## potassium titanium oxide K$_2$Ti$_2$O$_5$ [#12]
ML-r2SCAN results
hole mass: 4.3 m_e

## Na3AsS4 [P-421c], (201) surface
ML-r2SCAN+rVV10 results
surface energy: 0.42 J/m²

## Pm-3m NdB6(111) on I-42d AgGaS2(101)
ML-r2SCAN+rVV10 results
remark: this method failed a lab check
work of separation: 0.88 J/m²

## La$_6$O$_{12}$Te [#148]
ML-r2SCAN results
remark: without LO-TO splitting
highest zone-center phonon frequency: 658 cm⁻¹